Estimates, from a fitted model

For each compound: ML-estimated atomic volume [Å³ per atom]; ML-estimated volume modulus [GPa]; ML-estimated Debye characteristic temperature [K]; ML-estimated total thermal conductivity [W/(m K)]
PrAl₃Cl₁₂: 29.2 14 179 0.74
Li₃Ca₃GaP₄: 20.0 51 428 3.24
Cs₂H₈C₁₈O₂F₆ (Iba2, #45): 12.93 11 218 2.00
Al₇Cr₆B₃: 12.00 150 624 6.4
Pr₆Se₄N₃Br (Pnma, #62): 24.0 65 240 1.63
MnNi2P: 11.48 160 348 12.4
SrNa2GeO4: 14.10 69 406 2.71
Zr₄Al₂.₉Sn₀.₁: 19.90 110 364 15.2
BaCr₂MnO₅: 12.30 130 418 2.72
Li₂S₂Cr₃O₂₃: 15.36 13 255 2.12
NaBaNb₂O₆(OH): 12.94 90 404 1.51
V₃Os: 13.68 250 462 42.1
ZnNbH₇N₂O₄: 9.18 40 396 1.43
Ca₈Sn₄Cu₃N₅: 20.0 66 336 10.9
ZnAs2S18N12O6F12: 18.22 11 191 1.37
Zr0.5Ti1.5PbC: 16.05 140 371 27.1
Yb2O7: 12.13 80 338 3.38
Ba3CsBe3B3O9F4: 13.64 61 361 2.05
Li6Zn13Bi6Te8Se17: 25.3 38 203 0.90
Na₂WS₄ (Pnma, #62): 24.4 20 193 1.36
In₃GaS₂NCl₅: 25.1 24 187 1.15
Na3S2I6F8: 25.6 12 130 0.88
AlNiNO: 9.54 170 603 18.3
ZrH₉C₃Se₂F₅: 11.80 12 215 1.51